Estimated by a model fitted to DFT

| crystal | functional | remark | work of separation [J/m²] |
|---|---|---|---|
| hexagonal La(0001)/orthorhombic NiSi(001) interface | ML-r2SCAN+rVV10 | - | 3.04 |
| cubic Sc3InN(110)/cubic VH2(111) interface | ML-r2SCAN+rVV10 | - | 1.79 |
| rhombohedral YI3(0001)/orthorhombic Ag2GeS3(010) interface | ML-r2SCAN+rVV10 | - | 0.23 |
| LaOBr(001)–CuZn(110) interface | ML-r2SCAN+rVV10 | this method failed a lab check: a work of adhesion's change between two substrates | 0.27 |
| rhombohedral RbNdS2(10-14)/chalcopyrite AgAlTe2(110) interface | ML-r2SCAN+rVV10 | - | 0.47 |
| face-centered cubic Au(110)/tetragonal Cu2CdGeSe4(103) interface | ML-r2SCAN+rVV10 | this method failed a lab check: work of separation | 1.05 |
| Im-3m Ta(110) on I4/mmm K2MgH4(001) | ML-r2SCAN+rVV10 | this method failed a lab check: work of separation | 0.68 |
| WSi2(110)–Sn(100) interface | ML-r2SCAN+rVV10 | this method has passed no lab check, and failed one on pairs that react | 1.76 |
| cubic HfN(100)/hexagonal GdInO3(10-10) interface | ML-r2SCAN+rVV10 | this method failed a lab check: work of separation | 2.35 |
| body-centered cubic Nb(110)/trigonal CaMg2Sb2(0001) interface | ML-r2SCAN+rVV10 | this method failed a lab check: work of separation | 1.58 |
| hexagonal Na3P(10-10)/orthorhombic SnWO4(010) interface | ML-r2SCAN+rVV10 | - | 1.05 |
| orthorhombic ScSi(010)/hexagonal MgB2(10-11) interface | ML-r2SCAN+rVV10 | - | 1.98 |